{"compound": "C11H14O8", "space_group": "P2_1", "method": "ML-r²SCAN", "hole mass [m_e]": 11.5}
{"compound": "ZrMg6S8", "space_group": "Fm-3m", "method": "ML-r²SCAN", "hole mass [m_e]": 1.13}
{"compound": "Rh2CoSe4", "space_group": "Fd-3m", "system": "missing Se atom (V(Se))", "method": "ML-HSE06", "remark": "further charges may be stable", "transition level above valence band (0/-1) [eV]": 0.88}
{"compound": "Dy2SiSe(1 0 0) slab", "space_group": "C2/c", "method": "ML-r²SCAN", "surface energy [J/m2]": 0.75}
{"compound": "GeOF2(0 0 1) slab", "space_group": "Pnma", "system": "from the bulk band edges", "method": "ML-HSE06", "ionization potential [eV]": 10.96}
{"compound": "HfPt4Zn3", "space_group": "Pmma", "method": "ML-r²SCAN", "plasma frequency [eV]": 4.38}
{"compound": "Gd2H2I3Br(20-23) slab", "space_group": "P6_3/mmc", "method": "ML-r2SCAN+rVV10", "ionization potential [eV]": 6.20}
{"compound": "Sn3Mo3Ba", "space_group": "P6_3/m", "method": "ML-r²SCAN", "remark": "without LO-TO splitting", "highest zone-center phonon [cm-1]": 253}
{"compound": "glassy Mg0.4Ta0.36Pb0.24Ox", "method": "ML-r²SCAN", "remark": "a learned potential made the glass", "static dielectric constant": 17.7}
{"compound": "In10Zn7Co4", "space_group": "P-3", "method": "ML-r²SCAN", "formation energy [eV/atom]": 0.03}
{"compound": "glassy Si–Sb–S (23 at.% Si, 26 at.% Sb and 51 at.% S)", "method": "ML-r2SCAN+D3", "remark": "a learned potential made the glass", "predicted gap without tail states [eV]": 1.89}
{"compound": "CrSc5Fe3Cu3O15(11-21) slab", "space_group": "P31m", "system": "from the bulk band edges", "method": "ML-r²SCAN", "ionization potential [eV]": 4.58}
{"compound": "Ni2Se2O7", "space_group": "C2/c", "method": "ML-r²SCAN", "predicted band gap [eV]": 2.60}
{"compound": "Cr6ScSi6(20-21) slab", "space_group": "P6/mmm", "method": "ML-BEEF-vdW, on RPBE's structures", "adsorption energy of OH by BEEF-vdW [eV]": -1.54}
{"compound": "ML WSSe (Se side down)/Pd(110) interface", "method": "ML-r2SCAN+rVV10 with HSE06 band edges", "remark": "this method failed a lab check", "electron barrier [eV]": 1.23}
{"compound": "AlLu2TlF6", "space_group": "P-1", "method": "ML-HSE06", "predicted band gap [eV]": 1.32}